Ag₂CdSiSe₂S₂ [#5], N_S, growth conditions giving the lowest defect formation energy / ML-r2SCAN with HSE06 band edges (remark: further charges may be stable) / defect formation energy of the 0 charge state for EF at the valence band edge 3.1 eV
iron cobalt silicide FeCo₂Si₃ [#62] / ML-DFT (r2SCAN) / ρλ along the most favorable axis 17 ×10⁻¹⁶ Ω m²
melt-quenched amorphous Sb₆₁Te₃₉ / ML-r2SCAN+rVV10 (remark: a learned potential made the glass) / bond length averaged over all bonds 2.91 Å
La₂(SeO₃)(SeO₄)(TeO₃) [#14] / ML-r2SCAN with spin–orbit coupling / k-linear spin-splitting coefficient of the valence band 0.000 eV Å